Estimates for ideal, clean interfaces

## orthorhombic RuAs₂ (101)/cubic TbNiSb (100) interface
estimated r2SCAN+rVV10 results
work of separation per unit area: 2.42 J/m^2

## tetragonal CuAl₂ (110)/trigonal MgI₂ (0001) interface
estimated r2SCAN+rVV10 results
remark: this method failed a lab check: work of separation
work of separation per unit area: 0.3 J/m^2

## P63/mmc Ru(0001) on P63/mmc MoTe2(0001)
estimated r2SCAN+rVV10 results
remark: this method failed a lab check: work of separation
work of separation per unit area: 1.59 J/m^2

## Fe(110) on SiO2(001) (α-cristobalite structure)
estimated r2SCAN+rVV10 results
remark: this method failed a lab check: a work of adhesion's change between two substrates
interface separation energy: 2.33 J/m^2

## A15 Nb₃Au (111)/rhombohedral Ca₂PI (0001) interface
estimated r2SCAN+rVV10 results
remark: this method failed a lab check: work of separation
work of separation per unit area: 0.59 J/m^2

## Pt (001) bonded to rock salt-type VN (001)
estimated r2SCAN+rVV10 results
remark: this method has passed no lab check, and failed one on pairs that react
interface separation energy: 2.66 J/m^2

## orthorhombic ZrSi (001)/bcc Mo (111) interface
estimated r2SCAN+rVV10 results
work of separation per unit area: 3.45 J/m^2

## I4/mmm TiAl3(101) on Pnma Co2Si(001)
estimated r2SCAN+rVV10 results
work of separation per unit area: 4.63 J/m^2

## cubic ZnS (110)/monoclinic Y₂MoO₆ (110) interface
estimated r2SCAN+rVV10 results
work of separation per unit area: 0.37 J/m^2

## scheelite-type SrZnF₄ (101)/trigonal SnSe₂ (0001) interface
estimated r2SCAN+rVV10 results
work of separation per unit area: 0.28 J/m^2

## orthorhombic Pd₃B (001)/palmierite-type Sr₃V₂O₈ (011̄2) interface
estimated r2SCAN+rVV10 results
remark: this method failed a lab check: work of separation
work of separation per unit area: 1.19 J/m^2

## tetragonal Ta₅Si₃ (101)/tetragonal NbPd₃ (112) interface
estimated r2SCAN+rVV10 results
work of separation per unit area: 4.21 J/m^2